At the ML-DFT-r2SCAN level, the neutral Ir vacancy in La6Ir3Pd in R3, rhombohedral (Ir-rich) shows an E_f of 1.8 eV.
At the ML-r2SCAN+rVV10 with HSE06 band edges level, R32 Ga7Te10(01-12) on F-43m YNiBi(110) shows a VBO (Ga7Te10 − YNiBi) of -0.9 eV.
At the ML-r2SCAN+rVV10 level, the 1L-MoSi2N4/tin(100) interface shows an unrelaxed separation energy per unit area of 0.3 J m-2.
At the ML-DFT-r2SCAN level, KZnTlF6 in P-31c, trigonal shows an electron effective mass of 0.8 m0.
According to ML-DFT-r2SCAN, Zr5AuSb3 in P63/mcm has a ΔE_f of -0.8 eV atom⁻¹.
According to ML-DFT-r2SCAN, Ga3TaO7 in P-1 has an optical permittivity ε_opt of 4.1.
According to ML-DFT-r2SCAN, Al2MgSc in P4/mmm, tetragonal has a shear modulus μ of 59 GPa.
At the ML-DFT-r2SCAN level, InNb2F11 in Ibam, orthorhombic shows a predicted E_gap of 2.5 eV.
At the ML-r2SCAN+rVV10 level, Na2LuIn3Te6 in P-3m1 shows a B_0 of 39 GPa.
According to ML-HSE06, on the structure from r2SCAN, bismuth orthoniobate in I41/a, tetragonal has an optical permittivity ε_opt of 5.4.
At the ML-DFT-r2SCAN level, amorphous Ni71P20Nb9 (remark: a learned potential made the glass; the modulus is about 15% above a fully relaxed glass's) shows a Young's modulus of 130 GPa.
According to ML-DFT-r2SCAN, SrMg3TiN4 in I41/a, tetragonal (remark: without LO-TO splitting) has a highest Γ-point phonon frequency of 804 cm^-1.
At the ML-r2SCAN+rVV10 level, sodium tetrathioarsenate in I-43m, cubic shows an electron effective mass of 0.6 m0.
At the ML-DFT-r2SCAN level, Na9Bi4 in P63/mmc, hexagonal shows a B_0 of 20 GPa.
According to ML-DFT-r2SCAN, Y2IrAl3 in P63/mmc has a B_0 of 111 GPa.
According to ML-r2SCAN+rVV10 with HSE06 band edges, Fm-3m Al(111) on Immm Rb2PtS2(011) (remark: this method failed a lab check) has an n-type SBH of 1.1 eV.